compound  symmetry  case  functional  remark  result
monoclinic ScNbCo₂Sb₂  #13  -  ML-r²SCAN  -  shear modulus 80 GPa
GaP(110) contacted by Cu₂As  -  -  ML-r2SCAN with HSE06 band edges  this method failed a lab check  n-type Schottky barrier 1.4 eV
tetragonal Y₄Mn₉Ga₂O₁₈  #79  -  ML-r2SCAN+U+rVV10  -  shear modulus 56 GPa
tetragonal AgPdGaBr₆  #102  -  ML-r²SCAN  -  predicted band gap 0.9 eV
Bi3SbO7  C2  -  ML-r2SCAN and HSE06  -  static dielectric constant 34
trigonal LaCoIrO₆(0001) surface  #149  -  ML-r²SCAN  -  specific surface energy 1.2 J/m2
orthorhombic MnPd₃Ag₂  #65  -  ML-r²SCAN  -  formation energy -0.2 eV/atom
1L Bi₂Se₃ contacted by Ca₂N  -  -  ML-r2SCAN+rVV10  -  work per unit area to rigidly separate the interface 2.8 J/m2
RuNi2Rh2  Cmmm  (100) surface  ML-r²SCAN  -  specific surface energy 2.5 J/m2
LiNb13O33  C2/m  -  ML-r²SCAN  -  static dielectric constant 33
SrInSn3  Pm-3n  Sr and Sn on each other's sites, charge: 0  ML-r²SCAN  -  energy cost of swapping two nearby atoms 0.9 eV
monoclinic ScSb₂(100) surface  #14  -  ML-r²SCAN  -  r²SCAN ΔE_ads(O) -1.0 eV
Ti2V2Pd  I4/mmm  -  ML-r²SCAN  -  free-carrier plasma frequency 3.5 eV
1L SnSe contacted by IrO₂(110)  -  -  ML-r2SCAN+rVV10 with HSE06 band edges  this method failed a lab check  n-type Schottky barrier 0.9 eV
triclinic C₆H₁₂O₂  #2  F-on-O substitution  ML-r2SCAN+rVV10 with HSE06 band edges  further charges may be stable  (+1/0) charge transition level above the VBM 2.6 eV
amorphous As15Sb6Ge5Te63Se11  -  -  an ML model of a learned potential  -  ρ 5.4 g/cm³